{"formula": "La2HfN3", "sg": "C2/m", "xc": "ML-r²SCAN", "electrical resistivity at 300 K [uOhm cm]": 29.5}
{"formula": "Au2RhGa2", "sg": "P63/mmc", "xc": "ML-PBEsol + spin-orbit coupling", "electrical resistivity at 300 K [uOhm cm]": 15.4}